ML-DFT (r2SCAN) predicts that ZrRh in P4/mmm, no. 123 has an interband contribution to ε_2 at 2 eV of 10.2.

ML-r²SCAN+rVV10 gives Ge12H26N6O8 in P-1, no. 2 a stiffness coefficient c13 of 9 GPa.

ML-DFT (r2SCAN) gives Mg7Au2 in P-3m1, no. 164 a real part of the dielectric function at 633 nm of -25.9.

ML-r²SCAN+rVV10 gives Bi4SnSe7 in P2_1/m, no. 11 a valence-band separation E_v1 − E_v2 of 0.034 eV.

ML-DFT (r2SCAN) gives Sm2Fe2GeSi in P4/mbm, no. 127 (remark: 4f moments left out) a logarithmic volume derivative of the magnetic moment of 0.74.

ML-DD-RSH-CAM gives Se on P's site in MgP2 in P43212 (remark: further charges may be stable) an E_c − ε(0/-1) of 0.60 eV.

ML-DFT (r2SCAN) gives Rh3Cu3Si4 in Im-3m, no. 229 a reflectance at a wavelength of 633 nm of 49.4 %.

ML-DFT (r2SCAN) predicts that BaSrGeO4 in P212121 has a stiffness coefficient c66 of 41.4 GPa.

ML-r²SCAN+rVV10 gives AgY3Sb2Se2 (114) in P-4m2, no. 115 an estimated electronic band gap of the surface of 0.25 eV.

ML-DFT (r2SCAN) predicts that Sr2SbN3 in Pca2_1, no. 29 has an ε_ion of 8.7.

ML-DFT (r2SCAN) predicts that ZrSn6Zn in C2/m has a DOS at the Fermi level of 0.448 per eV per atom.

ML-DFT (r2SCAN) predicts that zircon-type YbVO4 has a ΔE to next VB (same spin) of 0.000 eV.

ML-r²SCAN+rVV10 gives Cu2HgSnSSe3 in Cm, no. 8 a vibrational zero-point energy of 26.5 meV per atom.

ML-DFT (r2SCAN) predicts that Y2Ti4Ga9Si9 in C2/m, no. 12 has a Young's modulus E of 172 GPa.

ML-r²SCAN+U predicts that FeTl2O4 (010) in P-1, no. 2 has an estimated electronic band gap of the surface of 0.48 eV.

ML-r²SCAN+rVV10 predicts that BeGeAs2 in Pna21 has a net spin moment of 0.000 μB/atom.